{"compound": "K₃Sc₂RhO₆", "space_group": "C2/m", "method": "ML-DFT (r2SCAN)", "hole mass [m_e]": 6.1}
{"compound": "4H-structured SiC(101̄0)–Zr(0001) interface", "method": "ML-r2SCAN+rVV10 with HSE06 band edges", "electron barrier [eV]": 1.47}
{"compound": "crystalline Mo on amorphous ZrO2", "method": "ML-DFT (r2SCAN)", "remark": "a learned potential made the glass; this method failed a lab check", "effective work function [eV]": 3.96}
{"compound": "Ge4Ti3O8", "space_group": "R-3m", "method": "ML-DFT (r2SCAN)", "shear modulus [GPa]": 45.1}